Estimated by a model fitted to DFT

zinc-blende ZnSe, In_Zn-Te_Se pair by ML-HSE06 -> energy gain upon In_Zn(+1) + Te_Se(0) → In_Zn–Te_Se(+1) 0.08 eV
wurtzite GaN in P63mc, nearest-neighbour configuration of Y occupying one Ga site and Zn at a site normally held by Ga by estimated HSE06 -> neutral-state association energy 0.12 eV
β-Si3N4, Al_Si-Y_Si complex by surrogate HSE06 (remark: shallow levels aren't counted) -> thermodynamic +1/0 level above the valence band 0.14 eV
zinc-blende ZnS, single Ag atom replacing Zn immediately neighbouring Te at a site normally held by S by estimated HSE06 (remark: shallow levels aren't counted) -> +2/+1 ionization level above the VBM 0.07 eV
BAs in F-43m, rhenium migration by the vacancy mechanism, zinc-blende, on B's site, paired with a vacancy of B, charge +1 by ML-predicted r2SCAN -> migration enthalpy 3.78 eV
germanium, In_Ge-Si_Ge complex by surrogate HSE06 -> complex binding energy for total charge -1 0 eV
cubic BN, Mo on the B sublattice immediately neighbouring a single Na interstitial by ML-HSE06 -> pair binding energy for a Fermi level at mid-gap -0.16 eV
bulk 2H-MoS2, Si on S's site next to interstitial Fe by estimated HSE06 -> binding energy for E_F pinned at the valence band's top 0.97 eV
zinc-blende GaAs in F-43m, extra Fe atom between lattice sites immediately neighbouring substitutional Ta on the Ga site by estimated HSE06 (remark: shallow levels aren't counted) -> +2/+1 charge-state transition energy above the VBM 0.58 eV
hafnon (HfSiO4), substitutional Al on the Si site adjacent to a single S atom replacing O by surrogate HSE06 -> binding energy when E_F lies at the valence band's top 3.14 eV
4H-SiC, Na on Si's site next to Si on C's site by estimated HSE06 (remark: shallow levels aren't counted) -> 0/-1 transition level relative to the CBM (downward) 1.85 eV
monoclinic ZrO2, nearest-neighbor pair of a Na_Zr substitution and La replacing a Zr atom by ML-predicted HSE06 (remark: shallow levels aren't counted) -> +1/0 level relative to the VBM 0.63 eV
HfZrO4 in Pc, nearest-neighbour pair of substitutional Cu on the Hf site and Cu substituting for Hf, an ordered alloy by ML-estimated HSE06 -> fixed-charge binding energy for Cu_Hf(0) + Cu_Hf(+1) → Cu_Hf–Cu_Hf(+1) 1.24 eV
silicon, Cr interstitial in the +2 charge state by estimated r2SCAN -> long-range migration barrier 0.85 eV
low quartz (SiO2), complex of a Mg_Si substitution and substitutional Y on the Si sublattice by ML-HSE06 (remark: shallow levels aren't counted) -> location of ε(-1/-2) above the valence band edge 4.31 eV
ceria (CeO2), nearest-neighbour pair of Ga substituting for Ce and La substituting for Ce by ML-predicted HSE06 -> stabilization energy of the pair in Ga_Ce(+1) + La_Ce(-1) → Ga_Ce–La_Ce(0) 0.95 eV